Source of all values: a machine-learned model estimating the named method's output, not calculations or measurements. Some random noise has been added.

For the interface segregation energy (referenced to the dopant inside the semiconductor, negative if the best interface site attracts it) for a single Mg atom replacing Si at the interface of SiGe<sub>3</sub>(001) with an overlayer of a-Hf<sub>0.7</sub>Ga<sub>0.3</sub>O<sub>1.85</sub> (remark: an idealized interface; a learned potential made the glass), the ML-r²SCAN value is -1.03 eV.
For the dopant segregation energy (positive if the dopant prefers the semiconductor interior to every interface site) of the H_i defect at the boundary between Ge(111) and a film of TiSi (remark: an idealized interface), ML-r²SCAN yields -1.5 eV.
Q: What is the ML-r²SCAN segregation energy (best interface site versus semiconductor bulk, negative values favour pile-up) for N occupying one Si site where TiSi<sub>2</sub> (C54) meets SiGe(110) (remark: an idealized interface)? A: -3.7 eV.
ML-r²SCAN | an extra Zn atom between lattice sites at the Si(001) face beneath a layer of alpha-FeSi<sub>2</sub> (tetragonal) (remark: an idealized interface) | segregation energy (final minus initial energy as the dopant leaves the semiconductor interior for the best interface site) | -2.2 eV
With exchange and correlation described by ML-r²SCAN, the interfacial segregation energy (energy at the preferred interface site, taking the semiconductor interior as zero) for substitutional Sb on the Ge site at the Ge(001) face beneath a layer of a-Sc<sub>0.9</sub>Si<sub>0.1</sub>O<sub>1.55</sub> (remark: an idealized interface; a learned potential made the glass) is about -0.4 eV.
